- Rb3Be3BiTeSe5 (P1, triclinic): ML-DFT (r2SCAN) r2SCAN high-frequency relative permittivity 4.97
- ZnSe (110) contacted by ScIr2: ML-DFT (r2SCAN) interfacial energy γ 0.23 J/m²